Properties predicted by machine learning for materials that may not exist:

With ML-r²SCAN, we obtain for an amorphous SiO2–HfO2 dielectric stack incorporating a layer of Mg–Gd–O with cation fractions of 75% Mg and 25% Gd (remark: a learned potential made the glass; this method failed a lab check; the HfO2 is largely crystalline) a ΔVT of -0.375 V.

Calculations on monolayer GaSe on Y(0001) with ML-r2SCAN+rVV10 with HSE06 band edges (remark: this method failed a lab check) yield an n-type barrier height of 1.60 eV.

Calculations on Au(001) on TeO2(100) (paratellurite structure) with ML-r2SCAN+rVV10 with HSE06 band edges yield an n-type barrier height of 2.08 eV.

With ML-r²SCAN, we obtain for Pd2AuZn4 (space group I4/mmm) a bare plasma frequency ωpl of 6.62 eV.

Calculations on amorphous SiZrTaAlOxNy (Si:Zr:Ta:Al = 41:25:21:13, O:N = 54:46) with ML-r2SCAN with HSE06's shift (remark: a learned potential made the glass; this method failed a lab check) yield a predicted Tauc band gap of 3.55 eV.

With ML-r2SCAN with HSE06 band edges, we obtain for a vacancy on the nitrogen sublattice (VN) in Ba2MgGe6O6N6 (space group R-3) (remark: further charges may be stable) a (0/1−) level relative to the valence band maximum of 3.08 eV.

With ML-r²SCAN, we obtain for the BaHf2O6(10-11) surface (space group P-31m) a CH3 adsorption energy using the regularized-restored SCAN (r²SCAN) functional of 0.41 eV.

With ML-r²SCAN, we obtain for the Cu3TaTe4(001) surface (space group C2/c) a surface energy per unit area of 0.28 J m-2.